At the ML-DFT (r2SCAN) level, Sr4PdSn2O10 [No. 64] (remark: without LO-TO splitting) shows a highest zone-center phonon of 758 cm⁻¹. At the ML-r2SCAN+rVV10 level, AuCoO6 [No. 2] (remark: without LO-TO splitting) shows a highest zone-center phonon of 1101 cm⁻¹.